Values estimated by a neural network (not first-principles results).

At the ML-r²SCAN level, Zr15Si2Ge3O40 (P1) shows a maximum shear piezoelectric coefficient d of 28.3 pC/N. At the ML-r2SCAN+rVV10 and r2SCAN level, KLaTeSe (R3m) shows a maximum shear piezoelectric coefficient d of 5.3 pC/N. At the ML-r2SCAN+rVV10 and r2SCAN level, Ga4Sb3P (P-43m) shows a maximum shear piezoelectric coefficient d of 5.3 pC/N. At the ML-r2SCAN and PBEsol+U level, Al2MnSnSe4 (I-42m) shows a maximum shear piezoelectric coefficient d of 11.5 pC/N. According to ML-r²SCAN, Ga8As7P (R3m) has a maximum shear piezoelectric coefficient d of 3.8 pC/N. According to ML-r²SCAN, AgMgInTe3 (Cm) has a maximum shear piezoelectric coefficient d of 6.9 pC/N. At the ML-r2SCAN+U and HSE06 level, TbMgO4 (I4122) shows a maximum shear piezoelectric coefficient d of 1.29 pC/N. At the ML-r2SCAN+rVV10 and r2SCAN level, AgScTe2 (R3m) shows a maximum shear piezoelectric coefficient d of 19.1 pC/N. At the ML-r²SCAN level, Na8N2Se (I41md) shows a maximum shear piezoelectric coefficient d of 16.9 pC/N. According to ML-r²SCAN, Cu6TaVTe8 (P-4m2) has a maximum shear piezoelectric coefficient d of 5.2 pC/N. According to ML-r2SCAN+rVV10 and r2SCAN, Ba2MgBiSb (Cmc21) has a maximum shear piezoelectric coefficient d of 34 pC/N. At the ML-r2SCAN+rVV10 and r2SCAN level, LaAu2SnSeS3 (P1) shows a maximum shear piezoelectric coefficient d of 36 pC/N. At the ML-r²SCAN level, magnesium tin nitride (I-42d) shows a maximum shear piezoelectric coefficient d of 6.2 pC/N. At the ML-PBEsol+U level, EuZnTlS4 (Ama2) shows a maximum shear piezoelectric coefficient d of 13.7 pC/N. At the ML-r²SCAN level, Cu2SiSeS2 (Imm2) shows a maximum shear piezoelectric coefficient d of 2.56 pC/N. At the ML-r²SCAN level, Al5P3Se3 (Pmm2) shows a maximum shear piezoelectric coefficient d of 4.7 pC/N. According to ML-r2SCAN+rVV10 and r2SCAN, TiO(PO3)2 (Cmc21) has a maximum shear piezoelectric coefficient d of 6.4 pC/N. According to ML-r2SCAN and PBEsol+U, Cu2HgSiS4 (I-42m) has a maximum shear piezoelectric coefficient d of 14.4 pC/N. According to ML-r²SCAN, Sr4O(PO4)2 (P21) has a maximum shear piezoelectric coefficient d of 4.5 pC/N. At the ML-r2SCAN+rVV10 and r2SCAN level, MgZnSiSe4 (I-4) shows a maximum shear piezoelectric coefficient d of 7.0 pC/N. At the ML-r²SCAN level, Ca2HfSi8O20 (I422) shows a maximum shear piezoelectric coefficient d of 1.51 pC/N. At the ML-r²SCAN level, Rb2ScBO4 (I-4) shows a maximum shear piezoelectric coefficient d of 10.2 pC/N. At the ML-r²SCAN level, Th3Ge2MoN7 (Ama2) shows a maximum shear piezoelectric coefficient d of 12.0 pC/N. At the ML-r²SCAN level, CaNaInF6 (P42nm) shows a maximum shear piezoelectric coefficient d of 1.31 pC/N. According to ML-r2SCAN+rVV10 and r2SCAN, Rb3Y2PuSe6 (C2) has a maximum shear piezoelectric coefficient d of 3.26 pC/N. At the ML-r2SCAN+U and HSE06 level, Sr2GaRuO6 (R3) shows a maximum shear piezoelectric coefficient d of 22.3 pC/N. At the ML-r2SCAN+U and HSE06 level, NiTiVO6 (P42nm) shows a maximum shear piezoelectric coefficient d of 5.4 pC/N. According to ML-r2SCAN+rVV10 and r2SCAN, CsTeAsS6 (Pmn21) has a maximum shear piezoelectric coefficient d of 26.7 pC/N. According to ML-r2SCAN+U and HSE06, BaMnTi2O6 (P42mc) has a maximum shear piezoelectric coefficient d of 33.0 pC/N. At the ML-r²SCAN level, MgGe4O10 (P1) shows a maximum shear piezoelectric coefficient d of 16.4 pC/N. According to ML-r²SCAN, KBrO3 (R3c) has a maximum shear piezoelectric coefficient d of 40 pC/N.